# A fitted model's guesses for materials that may not exist

[ML-DFT (r2SCAN)] Na7Ga8Ge9 (R-3m): heat of formation = -0.16 eV per atom